Within ML-hybrid DFT (HSE06), Ta₀.₄₅Si₀.₃₅Mg₀.₂OxNy glass (N/(N+O) = 0.19) (remark: a learned potential made the glass) is found to have a predicted gap with tail states of 3.80 eV.

amorphous Sb63Y37 oxide was studied in ML-hybrid DFT (HSE06) (remark: a learned potential made the glass), where its predicted gap with tail states equals 3.94 eV.

Within ML-hybrid DFT (HSE06), Ti₀.₅Sr₀.₃₄Si₀.₁₆O₁.₆₆ glass (remark: a learned potential made the glass) is found to have a predicted gap with tail states of 4.49 eV.

Within ML-r2SCAN+D3, Se₀.₇As₀.₃ glass (remark: a learned potential made the glass) is found to have a predicted gap without tail states of 1.63 eV.

Mg₀.₅₉Al₀.₃Si₀.₁₁O₁.₂₆ glass was studied in ML-hybrid DFT (HSE06) (remark: a learned potential made the glass), where its predicted gap with tail states equals 4.78 eV.

Ge₀.₆₈Mg₀.₃₂OxNy glass (N/(N+O) = 0.38) was studied in ML-hybrid DFT (HSE06) (remark: a learned potential made the glass), where its predicted gap with tail states equals 3.52 eV.

Within ML-r2SCAN+D3, Ge₂₇S₁₁Te₆₂ glass (remark: a learned potential made the glass) is found to have a predicted gap without tail states of 1.00 eV.

amorphous Si23Ge8S69 was studied in ML-r2SCAN+D3 (remark: a learned potential made the glass), where its predicted gap without tail states equals 2.75 eV.